a-Hf–Al–Ti–O (23.3 at.% Hf, 9.1 at.% Al, 2.4 at.% Ti and 65.2 at.% O) by ML-r2SCAN+rVV10 (remark: a learned potential made the glass) => formation energy relative to the pure elements -3.58 eV per atom
Ti2Pd3–CdTe(001) interface by ML-r²SCAN => interface energy E_int 0.49 J/m²